Rough figures, taken from calculations and perturbed at random.

Our approximate r2SCAN estimate of the energy barrier for migration along [0 1 0] for vacancy-mediated arsenic diffusion on the silicon sublattice in nickel monosilicide (Pnma, #62, orthorhombic) is about 1.92 eV.
Evaluating the migration energy in the (0 0 1) plane for Al migration by the vacancy mechanism in TaN (P-6m2, WC-type, on Ta's site, paired with a vacancy of Ta) (remark: 2 of the search's elastic bands or relaxations gave no result, which could hide a lower path) with approximate r2SCAN gives 3.79 eV.
Using approximate HSE06, we find that the Em (3D) for O migration by the interstitial mechanism in BN (F-43m, zinc-blende, charge 0) is 2.07 eV.
Approximate r2SCAN puts the energy barrier for migration along [1 0 1] for tungsten hopping between interstitial positions in hafnium oxide (P2_1/c, #14, monoclinic, +2 charge state) (remark: The program warned of excitonic_instability at the lowest form or on the highest hop, so an electronic state may not be the lowest; At the highest saddle the closed shell isn't the lowest electronic state; If the spin changes on the way, to 2 unpaired electrons, the barrier in r2SCAN could be as low as 2.65 eV; If the spin changes on the way, to 2 unpaired electrons, the barrier in HSE06 could be as low as 2.78 eV) at about 3.2 eV.
In this work, the migration energy in the (0 0 1) plane for chromium hopping between interstitial positions in silicon carbide (P6_3mc, #186, 4H, +1 charge state, unpaired electrons: 1) (remark: If the spin changes on the way, to 3 unpaired electrons, the barrier in r2SCAN could be as low as 3.01 eV; If the spin changes on the way, to 3 unpaired electrons, the barrier in HSE06 could be as low as 3.01 eV; If the spin changes on the way, to 5 unpaired electrons, the barrier in r2SCAN in the smaller cell could be as low as 3.12 eV) at the approximate HSE06 level is 3.7 eV.
As for iron hopping between interstitial positions in tin monoxide (P4/nmm, #129, tetragonal, +1 charge state, unpaired electrons: 3), the migration energy in the (0 0 1) plane with approximate r2SCAN comes out at about 0.32 eV.
Question: For platinum hopping between interstitial positions in boron nitride (F-43m, #216, zinc-blende, neutral), what is the Em (3D) in approximate HSE06? Answer: 3.7 eV.
For hydrogen hopping between interstitial positions in yttrium oxide (Ia-3, #206, bixbyite, +1 charge state), approximate r2SCAN gives the Em (3D) as about 1.0 eV.
